Surrogate-model predictions

According to ML-estimated r2SCAN+rVV10, Fd-3m LiZn (100) grown on P4/mmm SrNb4O6 (001) has a work of separation (WoS) of 1.54 J/m².

At the ML-estimated r2SCAN+rVV10 level, Fm-3m TbTe (100) grown on R3m NiS (10-11) shows a work of separation (WoS) of 1.56 J/m².

According to ML-estimated r2SCAN+rVV10, Pnnm NiSb2 (010) grown on P63/mcm Y5Ge3 (10-10) has a work of separation (WoS) of 2.06 J/m².

According to ML-estimated r2SCAN+rVV10, Pm-3m Cu3Au (110) grown on Pnma Sr3GeO (100) (remark: this method failed a lab check: work of separation) has a work of separation (WoS) of 1.73 J/m².

At the ML-estimated r2SCAN+rVV10 level, K (110) on top of HfO2 (101) (tetragonal zirconia type) (remark: this method failed a lab check: a work of adhesion's change between two substrates) shows an interfacial cleavage energy of 0.67 J/m².

According to ML-estimated r2SCAN+rVV10, P-62m Pd2Si(11-21) on R-3m HgIn(01-12) has a work of separation (WoS) of 1.79 J/m².

At the ML-estimated r2SCAN+rVV10 level, C2/m Ni3Sn4 (001) grown on P-3m1 Sb2Te (0001) shows a work of separation (WoS) of 0.98 J/m².

According to ML-estimated r2SCAN+rVV10, Pm-3m TmTl (111) grown on Fm-3m Rh2P (111) has a work of separation (WoS) of 2.97 J/m².

At the ML-estimated r2SCAN+rVV10 level, Ba (110) on top of ruthenium diboride-type OsB2 (110) (remark: this method has passed no lab check, and failed one on pairs that react) shows an interfacial cleavage energy of 2.03 J/m².

At the ML-estimated r2SCAN+rVV10 level, Pm-3m LaZn(110) on Im-3m Na(110) shows a work of separation (WoS) of 0.76 J/m².

At the ML-estimated r2SCAN+rVV10 level, P-3m1 MgO2H2 (0001) grown on R-3m RbYS2 (11-20) shows a work of separation (WoS) of 0.5 J/m².

At the ML-estimated r2SCAN+rVV10 level, I4/mmm Gd2BiO2 (001) grown on Im-3m Ta (100) shows a work of separation (WoS) of 3.21 J/m².